# Machine-learning estimates for materials that may not exist

At the ML-r2SCAN+rVV10 level, C12H16O3S in No. 4 shows a mean electron mass of 7 electron masses. At the ML-DFT-r2SCAN level, strontium aluminum fluoride (SrAlF5) in No. 19 shows a mean electron mass of 0.5 electron masses. At the ML-r2SCAN+U level, strontium zinc nickel oxide (SrZnNiO3) in No. 47 shows a mean electron mass of 0.6 electron masses. At the ML-DFT-r2SCAN level, LaMoO4Br in Pbam shows a mean electron mass of 3 electron masses. According to ML-r2SCAN+rVV10, In2Hg4GeTe3S6 in No. 4 has a mean electron mass of 0.14 electron masses. According to ML-DFT-r2SCAN, barium manganese oxide (BaMn3O6) in No. 14 has a mean electron mass of 7 electron masses. According to ML-r2SCAN+rVV10, CdH2PtO4 in No. 5 has a mean electron mass of 1.0 electron masses. According to ML-r2SCAN+rVV10, MnSbSiO8 in No. 20 has a mean electron mass of 6 electron masses. According to ML-DFT-r2SCAN, C8H13NO2 in No. 4 has a mean electron mass of 6 electron masses. At the ML-DFT-r2SCAN level, Ra2SrPoO6 in No. 148 shows a mean electron mass of 0.5 electron masses. According to ML-r2SCAN+rVV10, TlY3O4Cl2 in No. 38 has a mean electron mass of 0.8 electron masses. At the ML-DFT-r2SCAN level, iron iridium oxide (Fe3IrO6) in No. 148 shows a mean electron mass of 8 electron masses. At the ML-r2SCAN+U level, K2ScWF12 in Pbca shows a mean electron mass of 39 electron masses. At the ML-r2SCAN+rVV10 level, potassium yttrium thorium telluride (K3Y3ThTe8) in No. 166 shows a mean electron mass of 0.6 electron masses. According to ML-r2SCAN+U, chromium titanium tantalum oxide (CrTiTaO6) in No. 163 has a mean electron mass of 1.9 electron masses. At the ML-r2SCAN+rVV10 level, sodium thorium nitride (Na2ThN2) in No. 164 shows a mean electron mass of 0.5 electron masses. At the ML-DFT-r2SCAN level, NaV5NiSnO16 in No. 14 shows a mean electron mass of 7 electron masses. At the ML-r2SCAN+U level, Co3PaS6 in R3 shows a mean electron mass of 2.4 electron masses. According to ML-r2SCAN+rVV10, La6Te3As2S3 in I4132 has a mean electron mass of 0.5 electron masses. According to ML-DFT-r2SCAN, Cs2KSc9Hf6N18 in P-31m has a mean electron mass of 0.5 electron masses. At the ML-r2SCAN+rVV10 level, Ca2ZnIn3Ga3Se9S3 in No. 1 shows a mean electron mass of 0.25 electron masses. According to ML-DFT-r2SCAN, K2Mg(SO4)2·2H2O in P-1 has a mean electron mass of 0.5 electron masses. According to ML-r2SCAN+rVV10, Ag2HgSeCl2 in No. 36 has a mean electron mass of 0.3 electron masses. At the ML-r2SCAN+rVV10 level, ordered Ge0.5Si0.5Se2 in No. 111 shows a mean electron mass of 0.3 electron masses.